# Predictions of a model fitted to DFT for known or invented materials (not calculations)

ML-r2SCAN+rVV10 gives a Nb(110)/hexagonal MoS2(0001) stack (remark: this method failed a lab check) a work of separation W_sep of 1.88 J/m^2.

ML-r2SCAN+rVV10 predicts that a KYS2(0001)/Ti3Al(0001) stack (remark: this method failed a lab check) has a work of separation W_sep of 0.31 J/m^2.

ML-r2SCAN+rVV10 gives an Al(100)/B4C(010) stack (remark: this method failed a lab check) a work of separation W_sep of 3.41 J/m^2.

ML-r2SCAN+rVV10 predicts that a MnTe(10-10)/hexagonal CdS(10-10) stack (remark: this method failed a lab check) has a work of separation W_sep of 0.45 J/m^2.

ML-r2SCAN+rVV10 predicts that a Tl(10-11)/Ba3W2O9(11-20) stack (remark: this method failed a lab check) has a work of separation W_sep of 0.43 J/m^2.

ML-r2SCAN+rVV10 predicts that a VH2(110)/SrO(100) stack, coincidence cell 2 (remark: this method failed a lab check) has a work of separation W_sep of 1.10 J/m^2.

ML-r2SCAN+rVV10 predicts that Fm-3m YH2(111) on C2/c LiTa3O8(010) (remark: this method failed a lab check) has a work of separation W_sep of 1.58 J/m^2.

ML-r2SCAN+rVV10 gives a Sr4As2O(001)/InPO4(010) stack (remark: this method failed a lab check) a work of separation W_sep of 1.32 J/m^2.